Estimated by a model fitted to DFT

m-ZrO2, nearest-neighbour configuration of P substituting for Zr and the Sb_Zr substitutional defect; ML-HSE06; binding energy of the complex formed via P_Zr(+1) + Sb_Zr(+1) → P_Zr–Sb_Zr(+2): 0.3 eV
SiGe, ordered as zinc blende (the real alloy is random), one Li atom in an interstitial position as a nearest neighbour of the Sb-on-Si substitution; ML-predicted HSE06; pair binding energy (Sb_Si(+1) + Li_i(+1) + 2 e⁻ → Sb_Si–Li_i(0)): 0.11 eV
zinc-blende GaSb, Be atom at an interstitial site beside a P_Ga substitution; surrogate HSE06; binding energy in the neutral charge state: 0.86 eV
MgO (Fm-3m), C on O's site next to K on Mg's site; ML-HSE06; binding energy (positive if they attract) (C_O(+6) + K_Mg(-1) → C_O–K_Mg(+5)): 4.56 eV
2H-WSe2, interstitial Li next to interstitial Ni; surrogate HSE06; E_B (neutral): -0.01 eV
cubic Sc2O3 (Ia-3), Al in place of one Sc atom paired with Cd on the Sc site; surrogate HSE06; binding energy (positive if they attract) (Al_Sc(0) + Cd_Sc(-1) → Al_Sc–Cd_Sc(-1)): 0.16 eV
quartz-type GeO2, O-on-Ge substitution adjacent to Mg substituting for Ge; surrogate HSE06; neutral complex dissociation energy: 2.14 eV
hexagonal La2O3, C substituting for La paired with an O interstitial; ML-HSE06; neutral complex dissociation energy: 2.8 eV
monoclinic HfO2, Li interstitial beside substitutional P on the Hf sublattice; surrogate HSE06; neutral binding energy: 2.56 eV
zinc-blende GaAs (F-43m), K_Ga-V_Ga pair; ML-HSE06; binding energy for K_Ga(-1) + v_Ga(-2) → K_Ga–v_Ga(-3): 0.82 eV
4H-SiC, complex of a sulfur dopant on a silicon site and a vanadium dopant on a silicon site; surrogate HSE06 hybrid DFT; complex binding energy (positive if bound) for EF at the VBM: -0.75 eV
zinc-blende InP (F-43m), substitutional As on the In sublattice beside As replacing an In atom; ML-HSE06; binding energy (positive if they attract) (between neutral defects): 0.36 eV